Estimates, from a fitted model

For each compound: ML-estimated enthalpy of formation ΔH_f [eV/atom]; ML-estimated highest phonon frequency [cm⁻¹]; ML-estimated melting point [K]; ML-estimated Debye θ [kelvin]
SiH2: 0.06 2500 270 290
ScAu3: -0.63 200 1663 217